The following values are all machine-learning estimates of the named functional's results, rather than calculations or measurements. Some random noise has been added.

The surrogate DFT-HSE06 value of the Eb (neutral pair from neutral constituents, positive means attraction) for Al_Ga–S_O in InGaZnO₄ (P2/m, no. 10, modeled as an ordered alloy) is about 0.9 eV.
In surrogate DFT-HSE06, the binding energy for neutral defects (positive if bound) associated with interstitial Sc next to interstitial Zn in 3C-SiC (F-43m) is 1.05 eV.
For the pair binding energy (neutral charge states, negative if unbound) for F at a site normally held by Mo adjacent to one B atom adsorbed on the sheet in monolayer MoTe₂, the surrogate DFT-HSE06 value is about 2.4 eV.
Based on surrogate DFT-HSE06, the association energy (neutral pair from neutral constituents, positive means attraction) for a Re-on-Ga substitution complexed with a Be-on-Ga substitution in InGaZnO4 (IGZO) (#10, an ordered alloy) is estimated at 1.85 eV.
Turning to N on Se's site next to interstitial Au in 2H-WSe2 (P63/mmc), the surrogate DFT-HSE06 binding energy E_b (neutral pair from neutral constituents, > 0 is attractive) amounts to 1.7 eV.
The binding energy (neutral defects, positive if bound) that surrogate DFT-HSE06 assigns to the complex formed by H substituting for O and Zr substituting for La in rhombohedral AlLaO₃ is about 2.2 eV.
With the surrogate DFT-HSE06 functional, the E_bind (positive means attraction) for neutral defects for a defect pair of a rhenium-on-gallium substitution and a zinc-on-indium substitution (Re(Ga)–Zn(In)) in CuAu-I ordered As₂GaIn (modeled as an ordered alloy) works out to 0.2 eV.
With surrogate DFT-HSE06, the E_bind (neutral pair from neutral constituents, positive if bound) for the Co interstitial paired with the Mn interstitial in rutile SnO2 is about -0.03 eV.
Surrogate DFT-HSE06 | the barium–titanium complex (Ba_{Ga}–Ti_{Ga}) in zinc-blende AsGa | binding energy (positive if they attract) (between neutral defects) | 2.02 eV
If surrogate DFT-HSE06 is used for the Cr<sub>i</sub>-Zn<sub>i</sub> complex in 2H-MoS<sub>2</sub>, the resulting pairing energy (isolated defects minus complex) for neutral defects is 0.9 eV.
